Predictions of a model fitted to DFT for materials that may not exist (not first-principles results):

the rutile-structured SnO₂(110)–TiN(001) interface was studied in ML-r2SCAN+rVV10 (remark: this method failed a lab check), where its work of adhesion (at most twice the metal's surface energy) equals 1.80 J/m². Within ML-r2SCAN+rVV10, AgMg(110) on MgGa2O4(001) (spinel structure) (remark: this method failed a lab check) is found to have a work of adhesion (at most twice the metal's surface energy) of 0.97 J/m². Within ML-r2SCAN+rVV10, the ZrO₂(001) (tetragonal zirconia type)–Zr(0001) interface (remark: this method failed a lab check) is found to have a work of adhesion (at most twice the metal's surface energy) of 2.71 J/m². Ag(111) on Ta-ended Ta2AlC(0001) (211 MAX structure) was studied in ML-r2SCAN+rVV10 (remark: this method failed a lab check), where its work of adhesion (at most twice the metal's surface energy) equals 2.46 J/m². Within ML-r2SCAN+rVV10, Cu(001) on SrF2(110) (fluorite structure) (remark: this method failed a lab check) is found to have a work of adhesion (at most twice the metal's surface energy) of 0.494 J/m². Within ML-r2SCAN+rVV10, the rutile-structured OsO₂(101)–Ag(001) interface (remark: this method failed a lab check) is found to have a work of adhesion (at most twice the metal's surface energy) of 1.35 J/m². the zircon-structured YPO₄(100)–Ta(110) interface was studied in ML-r2SCAN+rVV10 (remark: this method failed a lab check), where its work of adhesion (at most twice the metal's surface energy) equals 1.17 J/m². Within ML-r2SCAN+rVV10, the C-ended tungsten carbide-structured MoC(0001)–NiAl(110) interface (remark: this method failed a lab check) is found to have a work of adhesion (at most twice the metal's surface energy) of 4.01 J/m². Within ML-r2SCAN+rVV10, the anti-CdI2-structured Ta₂C(0001)–Mg(0001) interface (remark: this method failed a lab check) is found to have a work of adhesion (at most twice the metal's surface energy) of 1.34 J/m². Within ML-r2SCAN+rVV10, the rhombohedral MoB2-structured MoB₂(10−14)–Pb(111) interface (remark: this method failed a lab check) is found to have a work of adhesion (at most twice the metal's surface energy) of 0.93 J/m². Within ML-r2SCAN+rVV10, the monoclinic tungsten trioxide-structured WO₃(010)–Au(111) interface (remark: this method failed a lab check) is found to have a work of adhesion (at most twice the metal's surface energy) of 0.435 J/m². Within ML-r2SCAN+rVV10, the FeSi-structured CoSi(110)–Pd(001) interface (remark: this method failed a lab check) is found to have a work of adhesion (at most twice the metal's surface energy) of 3.87 J/m².